Estimated by a model fitted to DFT

Crystal  Method  Remark  Work of separation [J/m2]
I4/mmm Rb2HgO2(001) on P42/nmc HfO2(001)  estimated r²SCAN+rVV10  -  0.29
hexagonal Co(10-10) on top of cubic Li(100)  estimated r²SCAN+rVV10  -  2.29
trigonal Tm2O2S(01-11) on top of trigonal SrMg2N2(10-11)  estimated r²SCAN+rVV10  -  1.37
Immm Nb3B4(101) on P63/mmc Re(10-10)  estimated r²SCAN+rVV10  -  5.13
orthorhombic Nb2C(201) on top of rhombohedral MoB2(10-11)  estimated r²SCAN+rVV10  -  5.51
I4/mcm Co2B(110) on R-3m Y2C(0001)  estimated r²SCAN+rVV10  -  3.56
trigonal Nd2O2Se(01-11) on top of orthorhombic ZnSiN2(100)  estimated r²SCAN+rVV10  -  1.53
orthorhombic Cu3Ge(001) on top of tetragonal CaWO4(001)  estimated r²SCAN+rVV10  this method failed a lab check: work of separation  0.53
CuAu(101)/BeAl2O4(100)  estimated r²SCAN+rVV10  this method failed a lab check: a work of adhesion's change between two substrates  1.34
cubic Fe(111) on top of trigonal Ta2C(0001)  estimated r²SCAN+rVV10  -  4.58
rhombohedral MoS2(0001) on top of cubic Li3Sb(111)  estimated r²SCAN+rVV10  -  0.54
tetragonal WSi2(001) on top of rhombohedral Ti5Al2C3(0001)  estimated r²SCAN+rVV10  -  4.7
orthorhombic PdGe(111) on top of cubic MgCu2(110)  estimated r²SCAN+rVV10  -  2.69
P63/mmc Zn(0001) on Pnma GdAlO3(110)  estimated r²SCAN+rVV10  this method failed a lab check: work of separation  0.76
monoclinic Ni3Sn4(100) on top of cubic BaSnO3(100)  estimated r²SCAN+rVV10  this method failed a lab check: work of separation  1.73
Sr(001) on YSi(111) (CrB structure)  estimated r²SCAN+rVV10  this method has passed no lab check, and failed one on pairs that react  1.08